Estimated by a model fitted to DFT

orthorhombic ScAlN2(110) [wurtzite (10-10)] on a tetragonal MgSiAs2(110) substrate
functional: surrogate r2SCAN+rVV10
work of separation: 1.3 J/m²

R-3c Ni3C(10-14) on F-43m CdSe(100)
functional: surrogate r2SCAN+rVV10
remark: this method failed a lab check: work of separation
work of separation: 1.9 J/m²

hexagonal Hf3Al3C5(0001) on a rhombohedral MgTiO3(0001) substrate
functional: surrogate r2SCAN+rVV10
remark: this method failed a lab check: work of separation
work of separation: 2.2 J/m²

tetragonal CrO2(110) on a cubic ScPt3(110) substrate
functional: surrogate r2SCAN+rVV10
work of separation: 2.4 J/m²

Pbam PbZrO3(001) on Pnnm OsP2(101)
functional: surrogate r2SCAN+rVV10
work of separation: 1.5 J/m²

P63/mmc Ti2AlC(0001) on Fm-3m Be2C(111)
functional: surrogate r2SCAN+rVV10
remark: this method failed a lab check: work of separation
work of separation: 3.9 J/m²

cubic La(100) on a cubic K(110) substrate
functional: surrogate r2SCAN+rVV10
work of separation: 0.5 J/m²

P63mc Ru7B3(0001) on R-3m RbSmS2(0001)
functional: surrogate r2SCAN+rVV10
remark: this method failed a lab check: work of separation
work of separation: 0.6 J/m²

tetragonal MoSi2(101) on a cubic Na2S(110) substrate
functional: surrogate r2SCAN+rVV10
remark: this method failed a lab check: work of separation
work of separation: 0.8 J/m²

cubic Nb3Al2C(100) on a trigonal SrMg2N2(10-11) substrate
functional: surrogate r2SCAN+rVV10
remark: this method failed a lab check: work of separation
work of separation: 1.9 J/m²

cubic ZrB12(110) on a cubic Ca2Ta2O7(110) substrate
functional: surrogate r2SCAN+rVV10
remark: this method failed a lab check: work of separation
work of separation: 1.5 J/m²

trigonal Ti3O(0001) on a rhombohedral CaCO3(0001) substrate
functional: surrogate r2SCAN+rVV10
remark: this method failed a lab check: work of separation
work of separation: 1.8 J/m²

orthorhombic OsP2(101) on an orthorhombic LaYO3(001) substrate
functional: surrogate r2SCAN+rVV10
work of separation: 1.7 J/m²

cubic Na(100) on a tetragonal Sr2ZnN2(001) substrate
functional: surrogate r2SCAN+rVV10
remark: this method failed a lab check: work of separation
work of separation: 0.5 J/m²

Fd-3m NdMg2(111) on P63mc AlN(0001)A
functional: surrogate r2SCAN+rVV10
remark: this method failed a lab check: work of separation
work of separation: 3.3 J/m²

rhombohedral Ti5Al2C3(0001) on a cubic MgAu(111) substrate
functional: surrogate r2SCAN+rVV10
work of separation: 3.1 J/m²

P63/mmc Tm(10-11) on P6/mmm YCu5(10-10)
functional: surrogate r2SCAN+rVV10
work of separation: 3 J/m²

tetragonal Hf3Ge2(100) on a tetragonal CuAu(101) substrate
functional: surrogate r2SCAN+rVV10
work of separation: 3.1 J/m²

trigonal CaI2(0001) on a monoclinic GdTaO4(010) substrate
functional: surrogate r2SCAN+rVV10
work of separation: 0.2 J/m²

R-3c LaCuO3(11-20) on Ia-3 Dy2O3(110)
functional: surrogate r2SCAN+rVV10
remark: this method failed a lab check: work of separation
work of separation: 2.1 J/m²

P-31m PbSb2O6(10-12) on Cmc21 SrBi2Ta2O9(100)
functional: surrogate r2SCAN+rVV10
work of separation: 1.4 J/m²

hexagonal Ru7B3(11-20) on a cubic YbIn(111) substrate
functional: surrogate r2SCAN+rVV10
work of separation: 3.3 J/m²

hexagonal Ta5N6(0001) on an orthorhombic GeS(100) substrate
functional: surrogate r2SCAN+rVV10
remark: this method failed a lab check: work of separation
work of separation: 2.1 J/m²

trigonal CaCd2Sb2(01-11) on a hexagonal InN(10-10) substrate
functional: surrogate r2SCAN+rVV10
work of separation: 1.2 J/m²

cubic Na(100) on a cubic TiRu(110) substrate
functional: surrogate r2SCAN+rVV10
work of separation: 1.3 J/m²

tetragonal AlInAs2(112) [zincblende (110)] on an orthorhombic PdSe2(001) substrate
functional: surrogate r2SCAN+rVV10
work of separation: 0.4 J/m²

tetragonal Sn(101) on a tetragonal AgAlTe2(110) substrate
functional: surrogate r2SCAN+rVV10
remark: this method failed a lab check: work of separation
work of separation: 0.5 J/m²

orthorhombic TiB(001) on a cubic Pt(111) substrate
functional: surrogate r2SCAN+rVV10
work of separation: 5.2 J/m²

Fm-3m NiSi2(110) on Cmce Ga(001)
functional: surrogate r2SCAN+rVV10
work of separation: 1.6 J/m²

Pm-3m FeCo(110) on P4/mmm PdHg(111)
functional: surrogate r2SCAN+rVV10
work of separation: 3 J/m²

cubic Pb(100) on an orthorhombic Y3Ge5(011) substrate
functional: surrogate r2SCAN+rVV10
work of separation: 1.1 J/m²

P6/mmm ThNi2(0001) on R-3m CsICl2(11-20)
functional: surrogate r2SCAN+rVV10
remark: this method failed a lab check: work of separation
work of separation: 2.7 J/m²